# Predictions of a model fitted to DFT for known or invented materials (not first-principles results)

At the ML-HSE06 + SOC level, the InxGa1−xAs (x = 0.3125)/In0.1875Al0.8125As0.1875Sb0.8125 interface, (110) orientation, at the in-plane lattice constant of GaAs (remark: this method failed a lab check) shows a conduction-band edge of the second layer above that of the first layer of 0.08 eV.